Within ML-r2SCAN+rVV10, PdY4Te2Se in P2/m is found to have a cohesive energy with spin-orbit coupling of 5.10 eV/atom.
Ir2NbAl in P4/mmm was studied in ML-r2SCAN, where its least unscreened plasma energy over polarisations equals 6.54 eV.
Mg14B15Sb7Ir4Rh35 in I4/mmm was studied in ML-r2SCAN, where its reflectance (650 nm) equals 51.9 %.
Si26H20B2F8N8Pd in P-1 was studied in ML-r2SCAN+rVV10, where its distance to the next valence band equals 0.102 eV.
Within ML-r2SCAN+rVV10, Mo2La2Ba in Cmc21 is found to have a rms Fermi velocity of 2.29 ×10⁵ m/s.
Within ML-r2SCAN, CuPtIrMg3La3 in P-6 is found to have an interband ε2 (5 eV) of 6.12.
Within ML-r2SCAN, Ru2Ca in Imma is found to have an absorption of a small sphere in water (400 to 700 nm) of 12.8 μm²/μm³.
Within ML-r2SCAN, Ni4RhZr in P-1 is found to have an interband ε2 (5 eV) of 8.8.
Within ML-r2SCAN and r2SCAN+rVV10, NH4BAsO4F in Cc is found to have a birefringence of 0.033.
K2ZnBr4 in P21/m was studied in ML-r2SCAN+rVV10, where its Young's modulus equals 14.7 GPa.
Ag2Fe4Ta in P42/mnm was studied in ML-r2SCAN, where its interband ε2 (3 eV) equals 14.8.
Ca2SnO9P2 in C2/c was studied in ML-r2SCAN, where its vibrational free energy (100 K) equals 83.8 meV/atom.
Within ML-r2SCAN, Al4PtRuY2 in Amm2 is found to have a bulk over shear modulus of 2.06.
Within ML-r2SCAN+rVV10 shifted to the HSE06 gap, C21H23NO5F in P-1 is found to have an onset of direct absorption at 1 per μm of 3.67 eV.
BaFrSbS4 in P21/m was studied in ML-r2SCAN+rVV10 shifted to the HSE06 gap, where its onset of direct absorption at 10 per μm equals 3.71 eV.
Within ML-r2SCAN with HSE06 band edges, AlGaN2(0001) with a ZrOs2 overlayer (remark: this method failed a lab check) is found to have a hole barrier of 2.90 eV.